# A fitted model's guesses for known or invented materials (not simulated directly)

trimolybdenum phosphide (Pm-3n) | ML-r2SCAN meta-GGA | resistivity times mean free path: 8.9 ×10⁻¹⁶ Ω m²
Al3IrSc3Si2 (P-62m) | ML-r2SCAN meta-GGA | elastic constant (C12): 61 GPa
Ge22H28N6O8Ni (P-1) | ML-r²SCAN+rVV10 shifted to the HSE06 gap | Abbe number: 14.6
MoAgO3F (P2_1/m) | ML-r²SCAN+SOC | conduction spin splitting coefficient α: 0.0000 eV Å
hexagonal NbN (10-10) on top of HfO2 (010) (Pbca) | ML-r²SCAN+rVV10 with HSE06 band edges (remark: this method failed a lab check) | hole barrier: 3.63 eV
V9Cr2Te8Au2O4 (Cm) | ML-r2SCAN meta-GGA | magnetisation: 0.005 T
tetragonal CuGaS2 (110) on a cubic Li2Se (110) substrate | ML-r²SCAN+rVV10 with HSE06 band edges | conduction offset (film less substrate): -0.61 eV
AlBaGe3 (I4mm) | ML-r2SCAN meta-GGA | predicted band gap with spin-orbit coupling: 0.00 eV